# Machine-learning estimates for known or invented materials (not first-principles results)

Ga2Ho5 (space group Immm) | ML-r2SCAN | G 31 GPa
Sr8Al4Bi4S5O15 (space group P21) | ML-r2SCAN | G 34 GPa
Ag2Ba2O5 (space group Pna21) | ML-r2SCAN+U | G 20 GPa
Ta2TiZrBa2Rb2O12 (space group R-3m) | ML-r2SCAN | G 102 GPa
Y4Ru3Pt9 (space group Pm-3m) | ML-r2SCAN | G 77 GPa
Ir2SbS3 (space group Pm) | ML-r2SCAN | G 78 GPa
AlLi5Cs6As2Te2O2 (space group Pma2) | ML-r2SCAN+rVV10 | G 12 GPa
NiMnO3 (space group R3c) | ML-r2SCAN+U | G 115 GPa